Machine-learning estimates, not calculations

crystal; symmetry; system; method; remark; result
SrTiO3; -; As_O–V_O complex, q = -1, tetragonal; ML-r2SCAN; -; diffusion barrier 2.37 eV
wurtzite AlN; P63mc; C on N's site next to Mo on Al's site; estimated HSE06; -; binding energy of the pair in charge state 0 1.46 eV
MgO; Fm-3m; nearest-neighbour configuration of Se at a site normally held by O and substitutional S on the O site; ML-estimated HSE06; -; binding energy, neutral complex from neutral partners 0.14 eV
crystalline InGaZnO4, with Ga and Zn ordered in rows; -; single Mn atom replacing Ga and the Sc_Ga substitutional defect on neighbouring sites; ML-estimated HSE06; -; binding energy (positive if they attract) (Mn_Ga(0) + Sc_Ga(0) → Mn_Ga–Sc_Ga(0)) 0.09 eV
4H-SiC; -; In_C with a neighbouring V_C in the -1 charge state; estimated HSE06; -; kinetic barrier to long-range diffusion 5.47 eV
α-Al2O3; R-3c; Ba on Al's site next to Be on Al's site; estimated HSE06; -; binding energy (positive if they attract) (Ba_Al(+1) + Be_Al(+1) → Ba_Al–Be_Al(+2)) 1.69 eV
monoclinic HfO2; -; first-neighbour pair formed by Re occupying one Hf site and the Li-on-Hf substitution; ML-estimated HSE06; -; pair binding energy for a Fermi level at the conduction band's bottom -1.12 eV
m-ZrO2; -; complex of Sr on the Zr sublattice and one O atom in place of a host Zr atom at nearest-neighbour separation; estimated HSE06; -; binding energy (positive if they attract) (O_Zr(-1) + Sr_Zr(-2) → O_Zr–Sr_Zr(-3)) 0.69 eV
litharge-type SnO; -; first-neighbour pair formed by a single W atom replacing Sn and a single F interstitial; ML-predicted HSE06; -; complex binding energy with E_F at the conduction band's bottom 0.46 eV
Hf0.5Zr0.5O2 in hafnia's polar orthorhombic form, with Hf and Zr in alternate (001) planes; -; Ca on interstitial sites, q = +2; estimated r2SCAN; -; migration barrier 2.12 eV
2H-WSe2; -; Al replacing a W atom next to a C_W substitution; surrogate HSE06; -; Fermi-level-dependent binding energy at mid-gap 0.44 eV
Cu2O; Pn-3m; Cr_int with charge +1, cuprite; ML-estimated r2SCAN; -; hopping barrier for long-range diffusion 0.46 eV
bixbyite In2O3; -; Sr_In-O_i pair; ML-HSE06; shallow levels aren't counted; 0/-1 thermodynamic level (from VBM) 1.6 eV
α-quartz SiO2; -; nearest-neighbour configuration of a single O interstitial and one Al atom in place of a host Si atom; ML-HSE06; shallow levels aren't counted; +2/+1 level relative to the VBM 0.24 eV
GeO2; P3121; Mo in interstitial configuration with charge +4, α-quartz; ML-predicted r2SCAN; -; activation energy for migration 1.25 eV
CoSi2; Fm-3m; Si-site Cu with an adjacent Si vacancy, fluorite-type; surrogate r2SCAN; -; rate-limiting migration barrier 1.69 eV